## ZnSe (F-43m), I on Se's site, in the growth that favours it most
ML-r2SCAN with HSE06 band edges results
remark: further charges may be stable
midgap formation energy: 0.5 eV